Estimated by a model fitted to DFT

a hexagonal tantalum diboride (10-11)/cubic ScNiBi(110) stack was studied in surrogate r2SCAN+rVV10 (remark: this method failed a lab check: work of separation), where its work of separation (WoS) equals 2.28 J m-2.

a cubic niobium nitride (100)/tetragonal silver hexafluorotantalate (001) stack was studied in surrogate r2SCAN+rVV10 (remark: this method failed a lab check: work of separation), where its work of separation (WoS) equals 0.84 J m-2.

Within surrogate r2SCAN+rVV10, AgMg(110) in contact with Mo-terminated dimolybdenum boride (001) (CuAl2 structure) (remark: this method has passed no lab check, and failed one on pairs that react) is found to have an interfacial cleavage energy of 3 J m-2.

Within surrogate r2SCAN+rVV10, a hexagonal SrCuAs(10-10)/cubic strontium zirconate (100) stack is found to have a work of separation (WoS) of 1.05 J m-2.

Within surrogate r2SCAN+rVV10, Fd-3m TiW(100) [bcc (100)] on P-6m2 WN(10-10) is found to have a work of separation (WoS) of 3.85 J m-2.

cobalt(0001) in contact with molybdenum mononitride (10−10) (δ-MoN structure) was studied in surrogate r2SCAN+rVV10 (remark: this method has passed no lab check, and failed one on pairs that react), where its interfacial cleavage energy equals 3.08 J m-2.

Within surrogate r2SCAN+rVV10, In(101) on Ta-ended Ta2AlC(0001) (211 MAX structure) (remark: this method has passed no lab check, and failed one on pairs that react) is found to have an interfacial cleavage energy of 3.12 J m-2.

Within surrogate r2SCAN+rVV10, R-3m SmSI(0001) on R-3c Al2O3(01-12) is found to have a work of separation (WoS) of 0.28 J m-2.

Within surrogate r2SCAN+rVV10, a face-centered cubic silver(111)/cubic rubidium hexachlorotellurate (110) stack (remark: this method failed a lab check: work of separation) is found to have a work of separation (WoS) of 0.32 J m-2.

Within surrogate r2SCAN+rVV10, a cubic cesium lead chloride (110)/α-SrTa2O6(001) stack is found to have a work of separation (WoS) of 0.58 J m-2.

Within surrogate r2SCAN+rVV10, a tetragonal praseodymium oxyiodide (001)/cubic barium zirconate (100) stack is found to have a work of separation (WoS) of 0.37 J m-2.

Within surrogate r2SCAN+rVV10, a tetragonal manganese aluminum (001)/cubic vanadium nitride (100) stack is found to have a work of separation (WoS) of 4.62 J m-2.

Within surrogate r2SCAN+rVV10, Immm V3B4(001) on P63/mmc Ru(10-10) is found to have a work of separation (WoS) of 5.6 J m-2.

Within surrogate r2SCAN+rVV10, a hexagonal Ta2AlC(0001)/tetragonal Sr2ZnN2(110) stack (remark: this method failed a lab check: work of separation) is found to have a work of separation (WoS) of 3.72 J m-2.

Zn(0001) on CeO2(110) (fluorite structure) was studied in surrogate r2SCAN+rVV10 (remark: this method failed a lab check: a work of adhesion's change between two substrates), where its interfacial cleavage energy equals 1.31 J m-2.

Within surrogate r2SCAN+rVV10, a titanium disilicide (010) [Cmcm]/hexagonal zirconium(10-11) stack is found to have a work of separation (WoS) of 4.32 J m-2.

Within surrogate r2SCAN+rVV10, a bct protactinium(101)/scheelite calcium tungstate (001) stack (remark: this method failed a lab check: work of separation) is found to have a work of separation (WoS) of 2.99 J m-2.

Within surrogate r2SCAN+rVV10, a monoclinic hafnium triselenide (10-1)/cubic cadmium telluride (110) stack is found to have a work of separation (WoS) of 0.23 J m-2.

a bcc molybdenum(110)/cubic TiRu(111) stack was studied in surrogate r2SCAN+rVV10, where its work of separation (WoS) equals 4.83 J m-2.

Within surrogate r2SCAN+rVV10, a hexagonal potassium arsenide (10-10)/orthorhombic ScAlN2(100) [wurtzite (11-20)] stack is found to have a work of separation (WoS) of 0.78 J m-2.

Within surrogate r2SCAN+rVV10, a cubic LaPd3(100)/cubic lanthanum(100) stack is found to have a work of separation (WoS) of 3.45 J m-2.

Within surrogate r2SCAN+rVV10, a hexagonal BaAg5(0001)/cubic zinc ferrite (111) stack (remark: this method failed a lab check: work of separation) is found to have a work of separation (WoS) of 1.8 J m-2.

a rhombohedral zinc metatitanate (0001)/trigonal SrMg2As2(0001) stack was studied in surrogate r2SCAN+rVV10, where its work of separation (WoS) equals 1.53 J m-2.

an anti-ThCr2Si2-type Gd2BiO2(101)/orthorhombic divanadium carbide (110) stack was studied in surrogate r2SCAN+rVV10, where its work of separation (WoS) equals 3 J m-2.